At the ML-r2SCAN with HSE06 band edges level, Mg on Cu's site in YCuO2 [P63/mmc] (remark: further charges may be stable) shows a (+/0) donor level above the valence band of 2.47 eV. According to ML-r2SCAN with HSE06 band edges, a vacancy on the oxygen sublattice in orthorhombic Ni5Al2O8 (nickel aluminum oxide) [Pnna, #52] (remark: further charges may be stable) has a (+/0) donor level above the valence band of 2.13 eV. According to ML-r2SCAN with HSE06 band edges, interstitial hydrogen in hexagonal BiB3F12 [P63/m, #176] (remark: further charges may be stable) has a (+/0) donor level above the valence band of 5.40 eV. At the ML-r2SCAN with HSE06 band edges level, phosphorus on the oxygen site in hexagonal BaSi4O9 [P-6c2, #188] (remark: further charges may be stable) shows a (+/0) donor level above the valence band of 2.36 eV.